{"formula": "amorphous Zr55Sn24As21 oxide", "xc": "ML-r2SCAN+rVV10", "remark": "a learned potential made the glass", "formation energy [eV/atom]": -2.77}
{"formula": "amorphous Fe66B29Zr5", "xc": "ML-r2SCAN", "remark": "a learned potential made the glass", "formation energy [eV/atom]": -0.04}
{"formula": "amorphous ZrBiHfOx (Zr:Bi:Hf = 42:39:19)", "xc": "ML-r2SCAN+rVV10", "remark": "a learned potential made the glass", "formation energy [eV/atom]": -2.84}
{"formula": "amorphous ZnAlInOx (Zn:Al:In = 48:27:25)", "xc": "ML-r2SCAN+rVV10", "remark": "a learned potential made the glass", "formation energy [eV/atom]": -2.09}
{"formula": "amorphous Si₀.₆₅₈C₀.₂₁₅N₀.₁₂₇:H (21 at.% H, density 1.886 g/cm³)", "xc": "ML-r2SCAN+rVV10", "remark": "a learned potential made the glass", "formation energy [eV/atom]": 0.04}
{"formula": "amorphous ZrHfAlOx (Zr:Hf:Al = 46:31:23)", "xc": "ML-r2SCAN+rVV10", "remark": "a learned potential made the glass", "formation energy [eV/atom]": -3.59}
{"formula": "amorphous TiTaGeOx (Ti:Ta:Ge = 45:40:15)", "xc": "ML-r2SCAN+rVV10", "remark": "a learned potential made the glass", "formation energy [eV/atom]": -2.94}
{"formula": "amorphous In–Ge–Se (19 at.% In, 28 at.% Ge and 53 at.% Se)", "xc": "ML-r2SCAN+rVV10", "remark": "a learned potential made the glass", "formation energy [eV/atom]": -0.29}